Approximate values from a learned model for known or invented materials (not calculations).

## RhWNb2 (210) surface (P4/mmm)
ML-r2SCAN meta-GGA results
work function: 4.06 eV

## Nb2TaGe2 (P4/mbm)
ML-DFT (PBEsol) results
bulk modulus: 200 GPa

## C (P63/mmc), Zn in dilute solid solution
ML-r2SCAN+rVV10 results
heat of solution from its element: 6.96 eV

## Ba0.5Pb0.5ZrO3/Ba0.5Sr0.5ZrO3 heterostructure, (001) orientation, at the in-plane lattice constant of Ba0.5Sr0.5Hf0.75Sn0.25O3
an ML model of a dielectric-dependent hybrid+SOC results
remark: this method failed a lab check
hole barrier from the first layer into the second: 0.92 eV